Within ML-r2SCAN, amorphous Sc oxynitride with 50% N (remark: a learned potential made the glass) is found to have a static dielectric constant of 24.

Within ML-r2SCAN, amorphous 50.4Ga2O3–40.6ZnO–9WO3 (mol%) (remark: a learned potential made the glass) is found to have a static dielectric constant of 12.

amorphous Ge18Se64Te18 was studied in ML-r2SCAN (remark: a learned potential made the glass), where its static dielectric constant equals 11.

amorphous Ge59As13Sb7S21 was studied in ML-r2SCAN (remark: a learned potential made the glass), where its static dielectric constant equals 23.

a-La0.4Si0.33Y0.27O0.939N0.484 was studied in ML-r2SCAN (remark: a learned potential made the glass), where its static dielectric constant equals 19.

Within ML-r2SCAN, amorphous In5Se84S11 (remark: a learned potential made the glass) is found to have a static dielectric constant of 9.

amorphous Cr96Y4 oxide was studied in ML-r2SCAN (remark: a learned potential made the glass), where its static dielectric constant equals 11.

amorphous Si62Pt26Ca12 oxynitride with 30% N was studied in ML-r2SCAN (remark: a learned potential made the glass), where its static dielectric constant equals 9.